Machine-learning estimates, not calculations

* Co2Si (001) (Pnma)/GaAsO4 (01-12) (P3121) interface: ML-predicted r2SCAN+rVV10 (remark: this method failed a lab check: work of separation) work of separation per unit area 1.38 J/m2
* ZnSb2O6 (100) (P42/mnm)/BaCl2 (100) (Pnma) interface: ML-predicted r2SCAN+rVV10 work of separation per unit area 0.82 J/m2
* Ba(110) on Ti-ended PbTiO3(100) (tetragonal perovskite structure): ML-predicted r2SCAN+rVV10 (remark: this method failed a lab check: a work of adhesion's change between two substrates) interface separation energy 2 J/m2
* Pnma Pt3Ge2(001) on Fm-3m Cs2PbCl6(111): ML-predicted r2SCAN+rVV10 (remark: this method failed a lab check: work of separation) work of separation per unit area 0.69 J/m2
* Fm-3m Rh2P(110) on R3c BiAlO3(11-20): ML-predicted r2SCAN+rVV10 (remark: this method failed a lab check: work of separation) work of separation per unit area 1.54 J/m2
* ScGe2 (010) (Cmcm)/LaSF (101) (P4/nmm) interface: ML-predicted r2SCAN+rVV10 (remark: this method failed a lab check: work of separation) work of separation per unit area 1.36 J/m2
* Cmcm ScSi(111) on I-43m Pd16S7(110): ML-predicted r2SCAN+rVV10 work of separation per unit area 3.28 J/m2
* YGa2 (10-11) (P6/mmm)/Rb3AuO (100) (Pm-3m) interface: ML-predicted r2SCAN+rVV10 (remark: this method failed a lab check: work of separation) work of separation per unit area 0.92 J/m2